monolayer WSSe (S side down) on TiC(100)
functional: ML-r2SCAN+rVV10
unrelaxed separation energy per unit area: 0.43 J m-2

amorphous Ta83Ti12Si5 oxide
functional: ML-r2SCAN+rVV10
remark: a learned potential made the glass
formation energy E_f: -3.05 eV atom⁻¹

melt-quenched amorphous Ge3Sb46Te51 (at.%)
functional: ML-r2SCAN with HSE06's shift
remark: a learned potential made the glass; this method failed a lab check
predicted Eg (Tauc): 0.54 eV

K(110) on Al2SiO5(001)
functional: ML-r2SCAN+rVV10 with HSE06 band edges
Schottky barrier Φn: 1.99 eV

amorphous Hf59Ti34B7 oxide
functional: ML-r2SCAN+rVV10
remark: a learned potential made the glass
formation energy E_f: -3.51 eV atom⁻¹

crystalline Ru electrode on HfSiO4, with 2 interfacial O atoms per nm²
functional: ML-DFT-r2SCAN
remark: a learned potential made the glass
unrelaxed interfacial separation energy per unit area: 0.93 J m-2

crystalline TaTiC2 on amorphous HfO2
functional: ML-DFT-r2SCAN
remark: a learned potential made the glass; this method failed a lab check
effective work function (EWF): 4.07 eV

Pd (Im-3m), dilute Sn solute
functional: ML-DFT-r2SCAN
solution energy relative to the elemental solute: -2.01 eV